Estimates for ideal, clean interfaces

When Er (0001) on a TmTl (100) substrate is calculated with ML-estimated r²SCAN+rVV10, the W_sep is 2.64 J/m^2. We ran ML-estimated r²SCAN+rVV10 on HfMo2 (110) on a tetragonal MoO2 (100) substrate and found that its W_sep is 3.64 J/m^2. When VH2 (110) on a Ta (110) substrate is calculated with ML-estimated r²SCAN+rVV10, the W_sep is 4.14 J/m^2. We ran ML-estimated r²SCAN+rVV10 on Ir3Si4 (100) on a WN (10-10) substrate and found that its W_sep is 1.94 J/m^2. We ran ML-estimated r²SCAN+rVV10 on Be2C (111) on a Cu2ZnGeSe4 (103) substrate and found that its W_sep is 0.62 J/m^2. When P21/c MoO2(010) on P63/mmc Nb2GaC(0001) is calculated with ML-estimated r²SCAN+rVV10, the W_sep is 3.9 J/m^2. When SiSe2 (010) on an YF3 (010) substrate is calculated with ML-estimated r²SCAN+rVV10, the W_sep is 0.23 J/m^2. When Co(0001) on TaN-ended TaN(0001) (ε-TaN structure) is calculated with ML-estimated r²SCAN+rVV10 (remark: this method has passed no lab check, and failed one on pairs that react), the W_sep is 2.74 J/m^2. We ran ML-estimated r²SCAN+rVV10 on SrCuAs (0001) on a CaAgAs (0001) substrate and found that its W_sep is 1.86 J/m^2. We ran ML-estimated r²SCAN+rVV10 on CrB (111) on a TbHg (111) substrate and found that its W_sep is 3.05 J/m^2. We ran ML-estimated r²SCAN+rVV10 on Ta (110) in contact with W2C (111) (remark: this method has passed no lab check, and failed one on pairs that react) and found that its W_sep is 4.57 J/m^2. When Pt (001) in contact with YF3 (111) is calculated with ML-estimated r²SCAN+rVV10 (remark: this method failed a lab check: a work of adhesion's change between two substrates), the W_sep is 0.6 J/m^2. We ran ML-estimated r²SCAN+rVV10 on RuB2 (110) on a Pd3Sn (110) substrate and found that its W_sep is 3.6 J/m^2. We ran ML-estimated r²SCAN+rVV10 on Zn2SnO4 (011) [spinel (111)] on a cubic ZrO2 (111) substrate and found that its W_sep is 2.59 J/m^2. When MoSi2 (110) on a Cu3Al (100) substrate is calculated with ML-estimated r²SCAN+rVV10, the W_sep is 3.46 J/m^2. When Ti (10-10) on a Lu2Si2O7 (010) substrate is calculated with ML-estimated r²SCAN+rVV10 (remark: this method failed a lab check: work of separation), the W_sep is 2.24 J/m^2. We ran ML-estimated r²SCAN+rVV10 on SrAs (10-10) on a CsBr (110) substrate and found that its W_sep is 0.5 J/m^2. When Pbcn Mo2C(010) on Pnma Co2Si(101) is calculated with ML-estimated r²SCAN+rVV10, the W_sep is 4.97 J/m^2. We ran ML-estimated r²SCAN+rVV10 on PtSe2 (0001) on a Nb3B2 (100) substrate and found that its W_sep is 2.02 J/m^2. We ran ML-estimated r²SCAN+rVV10 on In (101) on a Cr (110) substrate and found that its W_sep is 2.38 J/m^2. We ran ML-estimated r²SCAN+rVV10 on Ta (110) on a Ti2GaC (0001) substrate and found that its W_sep is 4.85 J/m^2. When Fd-3m YRh2(100) on Pm-3n Nb3Te(100) is calculated with ML-estimated r²SCAN+rVV10, the W_sep is 4.54 J/m^2. We ran ML-estimated r²SCAN+rVV10 on rhombohedral GeTe (11-20) on an Ag3PO4 (110) substrate and found that its W_sep is 0.88 J/m^2. When Ti2GaN (0001) on a Bi2GeTe4 (0001) substrate is calculated with ML-estimated r²SCAN+rVV10 (remark: this method failed a lab check: work of separation), the W_sep is 2.14 J/m^2.